## hexagonal Sr2Al3Ag5Pd12C15 in P-62m, No. 189
ML-DFT-r2SCAN results
reflectivity at 450 nm: 40 %

## Bi(0001) on PtCoO2(11−20) (delafossite structure)
ML-r²SCAN+rVV10 results
equilibrium interfacial distance d0: 2.0 Å

## monoclinic La(OH)2Cl in P21/m, No. 11
ML-DFT-HSE06 results
refr. index: 1.8

## hexagonal FrTlInCuBr5 in P63/mmc, No. 194
ML-r²SCAN shifted to the HSE06 gap with spin–orbit coupling results
Abbe's number: 11

## monoclinic K2FeN2H2 in C2/m, No. 12
ML-r²SCAN+rVV10 results
E: 33 GPa

## triclinic C9H13Br2N3O in P-1, No. 2
ML-r²SCAN+rVV10 results
cohesive energy: 4.5 eV atom⁻¹

## monoclinic rubidium dimolybdate in P21/c, No. 14
ML-DFT-r2SCAN results
hydrostatic pressure coefficient of the energy gap: -15 meV/GPa

## orthorhombic Rb3CuAu3 in Imm2, No. 44
ML-DFT-r2SCAN results
cohesive energy: 2.6 eV atom⁻¹

## ScMgGa in P63/mmc
ML-DFT-r2SCAN results
electronic DOS at the Fermi energy: 0.33 per eV per atom

## NiPd6Sb in Fm-3m
ML-DFT-r2SCAN results
mean imaginary part of the interband dielectric function from 800 to 2500 nm: 60

## Co4Zr4O11 in Pm, at 300 K
ML-DFT-r2SCAN results
lattice thermal conductivity of a polycrystal with 100 nm grains: 3.2 W/mK

## Ca3MnTcW3 in Pmmn
ML-DFT-r2SCAN results
reflectivity at 633 nm: 51 %

## hexagonal CaLuNiF7 in P63mc, No. 186
ML-r²SCAN+U results
V/N: 14 A^3/atom

## trigonal Ca3Al3SbSi2O14 in P321, No. 150
ML-DFT-r2SCAN results
largest phonon DOS gap: 62 1/cm

## orthorhombic Y2Ag2Sn3 in Cmcm, No. 63
ML-DFT-r2SCAN results
imaginary part of the interband dielectric function at 0.75 eV: 28

## moëloite (Pb6Sb6S17)
ML-r²SCAN+rVV10 results
cohesive energy with SOC: 3.2 eV atom⁻¹